Surrogate-model predictions

bixbyite indium oxide (space group Ia-3), beryllium interstitial defect paired with the oxygen vacancy
functional: surrogate HSE06
E_bind (positive = bound) for (V_O–Be_i)²⁺ from V_O⁺ + Be_i²⁺ + e⁻: 0.09 eV

cubic SiC (silicon carbide) (space group F-43m), diffusion of silicon-site nitrogen via silicon vacancies, 3C, charge state 0
functional: estimated HSE06
migration barrier: 6.7 eV

SnO2 (space group P42/mnm), Mo migration by the interstitial mechanism, rutile, charge +4
functional: ML-estimated r2SCAN
migration barrier: 1.37 eV

wurtzite zinc oxide (space group P63mc), iron interstitial defect paired with aluminum at the zinc position
functional: ML-estimated HSE06
E_bind (positive = bound) for p-type limit, EF = Ev: -1.41 eV

C (space group Fd-3m), Be on C's site next to interstitial F
functional: ML-predicted HSE06
E_bind (positive = bound) for neutral pair from neutral constituents: 3.58 eV

silicon-I, oxygen interstitial defect paired with an iron interstitial defect
functional: ML-estimated HSE06
E_bind (positive = bound) for (Fe_i–O_i)⁺ from Fe_i⁺ + O_i⁰: 0.44 eV

cubic zinc sulfide, gallium at the sulfur position paired with aluminum at the zinc position
functional: ML-HSE06
E_bind (positive = bound) for p-type limit, EF = Ev: -1.06 eV

w-aluminum nitride, carbon at the aluminum position paired with beryllium at the aluminum position
functional: surrogate HSE06
remark: shallow levels aren't counted
transition level ε(+/0) measured down from the CBM: 4.56 eV

tetragonal HfSiO4 (hafnium silicate) (space group I41/amd), diffusion of oxygen-site tellurium via oxygen vacancies, zircon-type, charge state 0
functional: estimated HSE06
migration barrier: 4.56 eV

anatase titanium dioxide (space group I41/amd), vanadium interstitial defect paired with a native titanium interstitial
functional: estimated HSE06
E_bind (positive = bound) for (Ti_i–vanadium_i)⁺ from Ti_i²⁺ + vanadium_i⁰ + e⁻: 0.59 eV

β-gallium oxide (space group C2/m), chromium interstitial defect paired with nitrogen at the oxygen position
functional: ML-predicted HSE06
remark: shallow levels aren't counted
transition level ε(2+/+) measured from the VBM: 1.95 eV

corundum (alumina), nickel interstitial defect paired with lithium at the aluminum position
functional: ML-estimated HSE06
remark: shallow levels aren't counted
transition level ε(0/−) measured from the VBM: 3.95 eV

α-quartz silica, lithium interstitial defect paired with germanium at the silicon position
functional: ML-predicted HSE06
E_bind (positive = bound) for (Ge_Si–Li_i)⁺ from Ge_Si⁰ + Li_i⁺: 0.02 eV

zincblende gallium phosphide, lithium interstitial defect paired with magnesium at the gallium position
functional: ML-HSE06
E_bind (positive = bound) for EF = Ev + Eg/2: 0.47 eV

monoclinic ordered Hf0.5Zr0.5O2 (space group Pc), magnesium at the zirconium position paired with aluminum at the zirconium position, an ordered alloy
functional: ML-HSE06
E_bind (positive = bound) for (Al_Zr–Mg_Zr)⁺ from Al_Zr⁰ + Mg_Zr⁺: 1.35 eV

tetragonal ZrO2 (zirconia) (space group P42/nmc), gallium interstitial migration, tetragonal, charge state +3
functional: ML-r2SCAN
migration barrier: 1.92 eV